Predictions of a model fitted to DFT for materials that may not exist (not first-principles results)

Crystal & Symmetry & Theory & Predicted band gap [eV] \\
\hline
Ba2PuTiGe2O10 & P-1 & ML-DD-r2SCANH with spin-orbit coupling & 4.25 \\
hexagonal RuHf$_{4}$N$_{3}$ & No. 194 & ML-HSE06 hybrid DFT & 0.00 \\
rhombohedral RbTeF$_{6}$ & No. 166 & ML-HSE06 hybrid DFT & 1.21 \\
hexagonal RbU$_{3}$O$_{9}$ & No. 191 & ML-HSE06 hybrid DFT & 1.55 \\